This document contains no calculations or measurements, only machine-learned estimates of what each named method would give. Some random noise has been added.

For a system consisting of CoAl(110) bonded to Mo-terminated Mo3Si(001) with an amount of F equivalent to 0.54 ML in between (remark: this method has passed no lab check, and failed one on pairs that react), the ML-predicted r²SCAN+rVV10 work of separation (relaxed separated slabs minus the joined interface, per unit area, with the impurity on its preferred side) is 1.5 J/m^2.
Our ML-predicted r²SCAN+rVV10 estimate of the relaxed film-substrate work of separation for the Ru(0001)/B-terminated HfB2(0001) boundary decorated with an amount of F equivalent to 0.22 ML (remark: this method has passed no lab check, and failed one on pairs that react) is 3.0 J/m^2.
Within ML-predicted r2SCAN, the relaxed work of adhesion for the Au(111)/zinc blende-type SiC(110) boundary decorated with a sheet density of 7.5e14 Ti atoms per cm² (remark: not checked against measurements) comes to 2.98 J/m^2.
According to ML-predicted r2SCAN, the work of separation (relaxed, with the impurity staying on whichever surface gives the lower energy) for the Au(111)/TiO2-terminated SrTiO3(001) interface after the addition of 6.6 O atoms per square nanometre (remark: not checked against measurements) equals about 0.79 J/m^2.
The entry for the Cu(001)-on-Mo2N(001) interface carrying F at an areal density of 13.3 nm^-2 (remark: not checked against measurements) records the ML-predicted r2SCAN impurity-modified work of separation as 1.3 J/m^2.
ML-predicted r²SCAN+rVV10 puts the work of separation for Cr(110) in contact with LiTaO3(10-10) across an interface containing Zr at 2.8 atoms per nm² (remark: this method failed a lab check: a work of adhesion's change between two substrates) at 1.6 J/m^2.
What does ML-predicted r2SCAN give for the work of separation after relaxation of RuAl(110) on LaAlO3(10-14) with C impurities at 7.4e14 cm⁻² trapped beneath the film (remark: not checked against measurements)? 1.2 J/m^2.
For an overlayer of Ti(0001) on BaO-terminated BaZrO3(001) with 8.0e14 atoms/cm² of H at the buried interface (remark: this method failed a lab check: a work of adhesion's change between two substrates), we find the ML-predicted r²SCAN+rVV10 work of separation to be 1.3 J/m^2.
